Surrogate-model predictions

{"compound": "Re(0001)/anti-CdI2-structured Nb2C(01−12) stack", "method": "estimated r2SCAN+rVV10", "remark": "this method has passed no lab check, and failed one on pairs that react", "ideal work of separation [J/m2]": 4.1}
{"compound": "Cu(111) on TaNi2(001)", "method": "estimated r2SCAN+rVV10", "ideal work of separation [J/m2]": 3.9}
{"compound": "Fm-3m PbF2(110) on Pm-3m UO3(110)", "method": "estimated r2SCAN+rVV10", "ideal work of separation [J/m2]": 1}
{"compound": "Ca(001)/cubic perovskite-structured KMgF3(110) stack", "method": "estimated r2SCAN+rVV10", "remark": "this method failed a lab check: a work of adhesion's change between two substrates", "ideal work of separation [J/m2]": 0.6}
{"compound": "NdHg(110) on Ga(111)", "method": "estimated r2SCAN+rVV10", "ideal work of separation [J/m2]": 1.9}
{"compound": "Pmmn Ag3Sn(021) on Pnma TlF3(010)", "method": "estimated r2SCAN+rVV10", "remark": "this method failed a lab check: work of separation", "ideal work of separation [J/m2]": 1.1}
{"compound": "Immm Nb3B4(001) on I-42d CuBSe2(103)", "method": "estimated r2SCAN+rVV10", "remark": "this method failed a lab check: work of separation", "ideal work of separation [J/m2]": 2.4}
{"compound": "PtCoO2(0001) on Mo5Si3(110)", "method": "estimated r2SCAN+rVV10", "ideal work of separation [J/m2]": 6.3}
{"compound": "Be(0001) on Nb(100)", "method": "estimated r2SCAN+rVV10", "ideal work of separation [J/m2]": 3.6}
{"compound": "Immm Nb3B4(001) on P-62m Pd2Si(11-21)", "method": "estimated r2SCAN+rVV10", "ideal work of separation [J/m2]": 3.7}
{"compound": "CoSi2(111) on BaSnF6(01-12)", "method": "estimated r2SCAN+rVV10", "remark": "this method failed a lab check: work of separation", "ideal work of separation [J/m2]": 0.6}
{"compound": "PrBr3(10-10) on BaO2H2(001)", "method": "estimated r2SCAN+rVV10", "ideal work of separation [J/m2]": 0.4}